Estimated by a model fitted to DFT

Within ML-estimated r2SCAN, diffusing Hf interstitials carrying total charge +2 in SiC (3C) is found to have a migration barrier of 1.95 eV.

The +3 state of Ta in interstitial configuration in ZrO2 (tetragonal) was studied in estimated HSE06, where its migration energy equals 1.94 eV.

Within ML-estimated r2SCAN, I_O–V_O pair carrying total charge +3 in polar orthorhombic HfO2 is found to have a migration barrier of 2.14 eV.